These calculated values have been blurred a little, so none is exact

When Sc on Hf's site next to a vacancy of O in monoclinic HfO2 is calculated with approximate HSE06, the binding energy of the -2 complex is -0.39 eV.